# Estimates from a network trained on simulations for real and hypothetical materials (not first-principles results)

NaKCs4Sb2 (11-22) (No. 187), from the bulk band edges by ML-r²SCAN+rVV10 => ionization energy 2.07 eV
MoCaF7 (No. 4) by ML-r²SCAN+U (remark: without LO-TO splitting) => highest optical phonon frequency at Γ 683 cm⁻¹
BiCdCaSrAs (100) (No. 36), from the bulk band edges by ML-DFT-r2SCAN => ionization energy 3.64 eV
film of spinel ZnCr2O4(100) on hexagonal MoTe2(0001) by ML-r²SCAN+rVV10 (remark: this method failed a lab check) => work per unit area to separate the interface into two free surfaces 0.41 J/m^2
Co2CaGe2 (001) (No. 139) by ML-DFT-r2SCAN => ΔE_O* (r2SCAN) -0.94 eV
YBaKSi2O7 (No. 14), P on the Si site, in the growth limit that most favours this defect by ML-r²SCAN with HSE06 band edges (remark: further charges may be stable) => formation energy ΔEf with the Fermi level at the center of the bandgap -0.14 eV
amorphous Zn51Ga43Sn6 oxide by ML-r²SCAN+rVV10 (remark: a learned potential made the glass) => mass density (ρ) 5.47 g/cc
CuZn(110)/single-layer Sb2Te3 by ML-r²SCAN+rVV10 with HSE06 band edges (remark: this method failed a lab check) => barrier height ΦBn -0.29 eV
amorphous B72Si16Bi12 oxynitride with 14% N by ML-r²SCAN+rVV10 (remark: a learned potential made the glass) => elastic modulus (E) 46.2 GPa
amorphous Ge17Sb7S69Te7 by ML-r²SCAN+D3 (remark: a learned potential made the glass) => form. energy -0.13 eV atom⁻¹
rock-salt MgO(100)/orthorhombic BiScO3(100) by ML-r²SCAN+rVV10 with HSE06 band edges => VBM of MgO relative to BiScO3 -0.56 eV
amorphous AgGeSbTe (atomic ratio Ag:Ge:Sb:Te = 29:12:9:50) by ML-r²SCAN+rVV10 (remark: a learned potential made the glass) => mass density (ρ) 6.64 g/cc
Tl3CdLi8 (No. 8) by ML-DFT-r2SCAN => predicted bandgap energy 0.00 eV
HfInSbS5 (No. 12) by ML-r²SCAN+rVV10 (remark: without LO-TO splitting) => highest optical phonon frequency at Γ 354 cm⁻¹
RbAsF6 (No. 166), S on the F site by ML-r²SCAN with HSE06 band edges (remark: further charges may be stable) => (0/-1) CTL above the VBM 5.85 eV
Zr (No. 191), dilute P solute by ML-DFT-r2SCAN => enthalpy of solution from the pure element -1.58 eV